amorphous Si0.9La0.1Te1.19N0.51 on monolayer MoS2 was studied in ML-r²SCAN with hybrid band edges (remark: a learned potential made the glass; this method failed a lab check), where its electron barrier from the semiconductor into the insulator equals 1.39 eV.